| compound | space group | functional | result |
|---|---|---|---|
| trigonal Zr2VAg7P2Rh2 | P31m, trigonal | ML-r2SCAN | wavelength of the reflectance dip 492 nm |
| monoclinic KDyNiWO6 | P21, monoclinic | ML-r2SCAN+U and HSE06 | maximum squared thickness-shear coupling factor 2.0 % |
| NaNdSe2 | R-3m | ML-r2SCAN+rVV10 and r2SCAN | conduction-band polaron binding energy 48 meV |
| cubic Co2Fe3Ge | F-43m, cubic | ML-r2SCAN | μ0M 1.846 T |